Surrogate-model predictions for materials that may not exist (not first-principles results):

Cs$_{3}$InSb$_{2}$ [#72] by ML-G0W0 with spin-orbit coupling → estimated bandgap energy 1.4 eV
PbHf(PO$_{4}$)$_{2}$ [#12] by ML-DD-r2SCANH with spin-orbit coupling → estimated bandgap energy 7.2 eV
PdBrF [#62] by ML-DD-r2SCANH with spin-orbit coupling → estimated bandgap energy 2.5 eV
Na2In4N5H [Pnma] by ML-HSE06 → estimated bandgap energy 1.2 eV